Approximate values: calculated results with some random noise added.

Going by approximate HSE, the Eb (neutral defects, > 0 is attractive) for a C(Al)-C(Al) pair in corundum (Al2O3) (remark: the host may rearrange around C_Al–C_Al(0); C_Al–C_Al(0) may not be converged) should be about 5.4 eV.
Note on a Te(As)-V(As) pair in CuAu-I ordered In0.5Ga0.5As (ordered mixed crystal): Eb (neutral defects, > 0 is attractive) with approximate HSE is -0.6 eV.
The Eb (neutral defects, > 0 is attractive) that approximate HSE assigns to a F(O)-V(Sc) pair in cubic Sc2O3 is about 4.48 eV.
When C on P's site next to a vacancy of In in zinc-blende InP (F-43m) (remark: C_P–v_In(0) can rearrange into a lower defect; C_P–v_In can rearrange into a lower defect; v_In(0) can rearrange into a lower defect; the host may rearrange around v_In(0); v_In can rearrange into a lower defect) is treated with approximate HSE, the Eb (neutral defects, > 0 is attractive) is 1.68 eV.
This section concerns a Cl(O)-V(Al) pair in α-Al2O3 (remark: Cl_O–v_Al can rearrange into a lower defect; v_Al can rearrange into a lower defect), whose Eb (neutral defects, > 0 is attractive) in approximate HSE is about 9.71 eV.
We consider a C(N)-H(i) pair in wurtzite GaN (P63mc, no. 186), for which the approximate HSE Eb (neutral defects, > 0 is attractive) is 3.1 eV.
For the Eb (neutral defects, > 0 is attractive) of a Mg(B)-H(i) pair in h-BN (P63/mmc, no. 194), approximate HSE yields 5.18 eV.
With exchange and correlation described by approximate HSE, the Eb (neutral defects, > 0 is attractive) for C on O's site next to Sr on Zr's site in monoclinic ZrO2 (P21/c) (remark: the host may rearrange around Sr_Zr(0)) is about 4.4 eV.
